Source of all values: a machine-learned model estimating the named method's output, not calculations or measurements. Some random noise has been added.

The value we adopt for the ML-HSE06 neutral-pair binding energy of a single Ag atom replacing Ge with the V_O defect as its nearest neighbour in rutile GeO2 is 4.44 eV.
Our ML-HSE06 estimate of the binding energy (energy released when two neutral defects form a neutral pair) for the 1NN complex of substitutional Re on the Si site with S on the Si sublattice in SiGe (F-43m) is 1.8 eV.
Note that the ML-r2SCAN relaxed film-substrate work of separation for a layer of Au(111) on a substrate of Nb-ended aluminium diboride-type NbB2(0001) with 8.0 F atoms per square nanometre sandwiched between them (remark: not checked against measurements) is 0.6 J/m2.
ML-HSE06 binding energy (energy released when two neutral defects form a neutral pair) for an extra Ag atom between lattice sites with Pt at a site normally held by Si as its nearest neighbour in silicon: about 1.4 eV.
According to ML-HSE06, the pair stabilization energy (energy saved by combining two neutral defects into a neutral complex) for the Pd_W substitutional defect adjacent to a single vanadium interstitial in bulk 2H-WSe2 equals 3.7 eV.
For an extra Mn atom between lattice sites and one B atom in an interstitial position in adjacent positions in the germanium lattice (remark: all defects neutral), the defect-defect binding energy at the ML-HSE06 level of theory is 2.5 eV.
The ML-r2SCAN data give the solute segregation energy (energy with the dopant at its preferred interface site less that with it in the semiconductor) for one vanadium atom in an interstitial position at the buried interface of amorphous Dy2O3-covered SiGe(001) (remark: an idealized interface; a learned potential made the glass) as -6.0 eV.
As for an interstitial Ni atom directly beside Se substituting for Si in SiGe, ordered as zinc blende (the real alloy is random) (remark: all defects neutral), the defect-pair binding energy with ML-HSE06 comes out at 0.7 eV.
